Formula & Symmetry & Theory & Surface energy σ [J m⁻²] \\
\hline
Pu3 Si2(0 1 0) surface & P2$_{1}$/c & ML-r2SCAN & 1.2 \\